Surrogate-model predictions

crystal & space group & case & functional & result \\
\hline
bixbyite In2O3 & Ia-3 & I on O's site next to Mg on In's site & ML-predicted hybrid DFT (HSE06) & complex binding energy (positive = bound) for I$_{\mathrm{O}}^{+}$ + Mg$_{\mathrm{In}}^{-}$ -> (I$_{\mathrm{O}}$–Mg$_{\mathrm{In}}$)$^{0}$ 1.02 eV \\
zinc telluride & - & Li$_{\mathrm{Zn}}$-Cl$_{\mathrm{Te}}$ associate & ML-estimated hybrid DFT (HSE06) & complex binding energy (positive = bound) for Cl$_{\mathrm{Te}}^{-}$ + Li$_{\mathrm{Zn}}^{-}$ -> (Cl$_{\mathrm{Te}}$–Li$_{\mathrm{Zn}}$)$^{2-}$ 0.2 eV \\
IGZO & P2/m, No. 10 & Na$_{\mathrm{i}}$-Ag$_{\mathrm{In}}$ associate, ordered alloy & ML-estimated hybrid DFT (HSE06) & complex binding energy (positive = bound) for neutral pair from neutral constituents 2.95 eV \\
Cu2O & Pn-3m & Li on Cu's site next to Li on Cu's site & ML-estimated hybrid DFT (HSE06) & complex binding energy (positive = bound) for neutral pair from neutral constituents 0.03 eV \\
gallium nitride & - & O$_{\mathrm{i}}$-Sr$_{\mathrm{Ga}}$ associate & ML-predicted hybrid DFT (HSE06) & complex binding energy (positive = bound) for Sr$_{\mathrm{Ga}}^{-}$ + O$_{\mathrm{i}}^{2-}$ -> (Sr$_{\mathrm{Ga}}$–O$_{\mathrm{i}}$)$^{3-}$ -0.18 eV \\
rutile GeO2 & P42/mnm & W on Ge's site next to interstitial C & estimated hybrid DFT (HSE06) & complex binding energy (positive = bound) for W$_{\mathrm{Ge}}^{0}$ + C$_{\mathrm{i}}^{0}$ -> (W$_{\mathrm{Ge}}$–C$_{\mathrm{i}}$)$^{0}$ 1.45 eV \\
alpha-Al2O3 & R-3c & Hf on Al's site next to Nb on Al's site & ML-estimated hybrid DFT (HSE06) & complex binding energy (positive = bound) for neutral pair from neutral constituents 1.43 eV \\
gallium antimonide & - & La$_{\mathrm{Ga}}$-Hf$_{\mathrm{Ga}}$ associate & ML-hybrid DFT (HSE06) & complex binding energy (positive = bound) for Hf$_{\mathrm{Ga}}^{+}$ + La$_{\mathrm{Ga}}^{0}$ -> (Hf$_{\mathrm{Ga}}$–La$_{\mathrm{Ga}}$)$^{+}$ 0.03 eV \\
2H-MoS2 & P63/mmc & Ca on Mo's site next to a vacancy of S & surrogate hybrid DFT (HSE06) & complex binding energy (positive = bound) for Ca$_{\mathrm{Mo}}^{2-}$ + V$_{\mathrm{S}}^{0}$ -> (Ca$_{\mathrm{Mo}}$–V$_{\mathrm{S}}$)$^{2-}$ 0.68 eV \\
zinc blende Si$_{0.5}$Ge$_{0.5}$ & F-43m, No. 216 & Be$_{\mathrm{i}}$-V$_{\mathrm{Ge}}$ associate, ordered alloy & ML-estimated hybrid DFT (HSE06) & complex binding energy (positive = bound) for neutral pair from neutral constituents 2.31 eV \\
gallium arsenide & - & Sn$_{\mathrm{Ga}}$-P$_{\mathrm{Ga}}$ associate & estimated hybrid DFT (HSE06) & complex binding energy (positive = bound) for Fermi energy at the valence band edge -0.57 eV \\
aluminum nitride & - & Sn$_{\mathrm{Al}}$-Mn$_{\mathrm{Al}}$ associate & ML-hybrid DFT (HSE06) & complex binding energy (positive = bound) for Mn$_{\mathrm{Al}}^{-}$ + Sn$_{\mathrm{Al}}^{+}$ -> (Mn$_{\mathrm{Al}}$–Sn$_{\mathrm{Al}}$)$^{0}$ 0.61 eV \\